Surrogate-model predictions

* cubic YSe(100)/cubic UO$_{3}$(110) stack: ML-estimated r²SCAN+rVV10 (remark: this method failed a lab check: work of separation) work of separation 2.2 J/m²
* Cmcm YGe(111) on P213 RuSi(110): ML-estimated r²SCAN+rVV10 (remark: this method failed a lab check: work of separation) work of separation 2.67 J/m²
* tetragonal Sn(100)/trigonal Ti$_{2}$O(0001) stack: ML-estimated r²SCAN+rVV10 work of separation 2.95 J/m²
* hexagonal Ti$_{5}$Si$_{3}$(0001)/cubic K(100) stack: ML-estimated r²SCAN+rVV10 work of separation 0.94 J/m²
* tetragonal CoSn$_{2}$(101)/orthorhombic Pd$_{7}$Se$_{4}$(010) stack: ML-estimated r²SCAN+rVV10 work of separation 2.15 J/m²
* I4/mmm Pt2Si(101) on Fm-3m K2S(111): ML-estimated r²SCAN+rVV10 (remark: this method failed a lab check: work of separation) work of separation 0.62 J/m²
* P4/mmm MnPd(001) on P63/mmc Pt2B(0001): ML-estimated r²SCAN+rVV10 work of separation 3.81 J/m²
* cubic ErMg(110)/tetragonal MgH$_{2}$(110) stack: ML-estimated r²SCAN+rVV10 (remark: this method failed a lab check: work of separation) work of separation 1.45 J/m²
* Al-ended LiAlO$_{2}$(101) covered by NiAl(110): ML-estimated r²SCAN+rVV10 (remark: this method failed a lab check: a work of adhesion's change between two substrates) work of separation 1.79 J/m²
* orthorhombic V$_{3}$B$_{4}$(001)/cubic NaH(100) stack: ML-estimated r²SCAN+rVV10 (remark: this method failed a lab check: work of separation) work of separation 1.32 J/m²
* cubic Na(100)/rhombohedral RbTbSe$_{2}$(0001) stack: ML-estimated r²SCAN+rVV10 (remark: this method failed a lab check: work of separation) work of separation 0.24 J/m²
* LaInO$_{3}$(001) covered by Pd(001): ML-estimated r²SCAN+rVV10 (remark: this method failed a lab check: a work of adhesion's change between two substrates) work of separation 1.68 J/m²
* cubic K(110)/cubic Ni(100) stack: ML-estimated r²SCAN+rVV10 work of separation 1.15 J/m²
* Cmcm TiSi2(010) on Pnma Ca2SiO4(100): ML-estimated r²SCAN+rVV10 (remark: this method failed a lab check: work of separation) work of separation 0.83 J/m²
* cubic GaAs(110)/orthorhombic BaPdS$_{2}$(010) stack: ML-estimated r²SCAN+rVV10 work of separation 0.47 J/m²
* Fm-3m Co2MnSn(100) on Pm-3m VTc(110): ML-estimated r²SCAN+rVV10 work of separation 4.82 J/m²